ML-HSE06 gives ZrMgK₂Se₄ (P2/m, no. 10) an estimated smallest valence-to-conduction band separation at the same k-point of 1.5 eV. ML-r2SCAN+rVV10 predicts that Ag₂CuCdVTe₄S₂ (I4̄2m, no. 121) has an intensity reflection coefficient at 650 nm of 32 %. ML-r2SCAN with HSE06's shift gives glassy silicon lanthanum titanium oxide (La/(Si+La+Ti) = 0.3, Ti/(Si+La+Ti) = 0.19) (remark: a learned potential made the glass; this method failed a lab check) a n at 633 nm of 1.83. ML-r2SCAN+SOC predicts that Cs2ZrHg2S4O10 (I4/mmm) has a CB spin-splitting coefficient α of 0.000 eV Å. ML-r²SCAN gives Ag₃Au₄Mg (I4/mmm, no. 139) an intensity reflection coefficient at 633 nm of 89 %. ML-r²SCAN gives Sc₂Na₃SbS₆ (Pm, no. 6) a max. shear d coefficient of 13 pC/N. ML-r2SCAN+SOC gives V2O5 (I4/mmm) a spin-splitting energy ΔE (VB) of 0.0 meV. ML-r²SCAN gives FeCo7Si16 (P21) (at 300 K) a lattice thermal diffusivity of 6 mm²/s.